Surrogate-model predictions

| formula | method | remark | result |
|---|---|---|---|
| Rb2PtCl6(100) [Fm-3m] grown on GdTaO4(11-1) [P2/c] | ML-estimated r²SCAN+rVV10 | - | work of separation per unit area 0.3 J m⁻² |
| Ga(010) on MoO2(010) (tugarinovite structure) | ML-estimated r²SCAN+rVV10 | this method has passed no lab check, and failed one on pairs that react | interface separation energy 1.36 J m⁻² |
| Nb3B4(001) [Immm] grown on AlNbO4(20-1) [C2/m] | ML-estimated r²SCAN+rVV10 | this method failed a lab check: work of separation | work of separation per unit area 1.23 J m⁻² |
| MgAu(111) [Pm-3m] grown on CdAs2(100) [I4_122] | ML-estimated r²SCAN+rVV10 | this method failed a lab check: work of separation | work of separation per unit area 1.36 J m⁻² |